Estimates, from a fitted model

Hf₁.₂Ni₀.₈'s ML-estimated C_11 is 201 GPa.